To the reader: each result here is what a machine-learned model estimates the named functional would give, not a calculation or measurement. Some random noise has been added.

For the a-In<sub>0.8</sub>Nb<sub>0.2</sub>O<sub>1.7</sub>/Si (100) heterointerface hosting the F_i defect (remark: an idealized interface; a learned potential made the glass), we find the surrogate r²SCAN segregation energy (minimum dopant energy over interface sites minus its energy within the semiconductor) to be -2.6 eV.
Within the surrogate HSE approximation, the binding energy (positive if they attract) (between neutral defects) for a pair made of interstitial Ta and a vanadium-on-Si substitution in zinc-blende Si0.5Ge0.5 (ordered mixed crystal) takes the value 2.17 eV.
Going by surrogate HSE, the pairing energy (> 0 is attractive) for neutral defects for the Al self-interstitial paired with S replacing O in corundum (Al2O3) should be about -0.2 eV.
Surrogate HSE puts the binding energy E_b for neutral defects (positive = bound) for C on As's site next to interstitial Sc in zinc-blende GaAs (F-43m) at 1.55 eV.
Surrogate HSE puts the binding energy (positive if they attract) (between neutral defects) for Cd on Ge's site next to interstitial O in zinc-blende SiGe (F-43m, an ordered alloy) at about 0.9 eV.
Note that the surrogate r2SCAN+rVV10 impurity-modified work of separation for Zr-terminated ZrB<sub>2</sub> (0001) coated with CuAu (101), with an amount of chlorine equivalent to 0.58 ML at the boundary (remark: this method has passed no lab check, and failed one on pairs that react) is about 0.4 J m⁻².
Within the surrogate HSE approximation, the E_bind (neutral defects, positive = bound) for La on Cu's site next to interstitial Fe in Cu2O (Pn-3m) takes the value about 0.7 eV.
In the surrogate r²SCAN description of the a-Hf<sub>0.6</sub>Mg<sub>0.4</sub>O<sub>1.6</sub>/Si (100) interface with interstitial nitrogen (remark: an idealized interface; a learned potential made the glass), the best-site segregation energy (interface minus semiconductor interior) is -1.62 eV.
According to surrogate HSE, the E_bind (neutral pair from neutral constituents, isolated defects minus complex) for an Al_La-Cl_O pair in hexagonal lanthanum(III) oxide (P3̄m1) equals 0.6 eV.
In the surrogate r2SCAN+rVV10 description of a layer of Mo (110) on a substrate of La<sub>2</sub>SiO<sub>5</sub> (100) with aluminum at a coverage of 0.87 ML sandwiched between them (remark: this method failed a lab check: a work of adhesion's change between two substrates), the relaxed separation work is 1.47 J m⁻².
Next is a complex of a Pd-for-Zn substitution and C in an interstitial position (Pd(Zn)–C(i)) in B4 zinc(II) oxide, where surrogate HSE puts the binding energy Eb for neutral pair from neutral constituents (positive = bound) at 3.4 eV.
The surrogate HSE data give the total binding energy for a complex of one vacancy and two S and two Al on adjoining lattice sites in diamond-cubic Ge (Fd-3m) (remark: all defects neutral) as 4.9 eV.
The entry for N on O's site next to interstitial Pt in rutile TiO2 (P42/mnm) records the surrogate HSE binding energy of the complex for neutral pair from neutral constituents (isolated defects minus complex) as about 3.3 eV.
Modelling the Bi-Zr pair (Bi_Zr–Zr_i) in ordered Hf0.5Zr0.5O2 (Pc, No. 7, chemically ordered alloy) with surrogate HSE, one finds that the binding energy Eb for neutral pair from neutral constituents (positive if bound) is 2.2 eV.
Estimated interstitial-to-cluster binding energy for a single molybdenum interstitial added to a complex of one vacancy and two In on adjoining lattice sites in α-Ge (remark: all defects neutral) (surrogate HSE): 1.9 eV.
With the surrogate r²SCAN functional, the bulk-to-interface segregation energy for substitutional sulfur placed at the Ta<sub>3</sub>Sn (relaxed from COD 4123983)-on-Si (110) interface (remark: an idealized interface) works out to about -2.8 eV.
Next is substitutional boron on the Si site at the interface of a-Ga<sub>2</sub>O<sub>3</sub> on Si<sub>3</sub>Ge (001) (remark: an idealized interface; a learned potential made the glass), where surrogate r²SCAN puts the segregation energy (dopant energy at the best interface site minus that inside the semiconductor) at -0.3 eV.
The surrogate r²SCAN data give the relaxed film-substrate work of separation for Ga (010) bonded to ZrC (001) with 8.0 atoms/nm² of phosphorus in between (remark: not checked against measurements) as about 0.5 J m⁻².
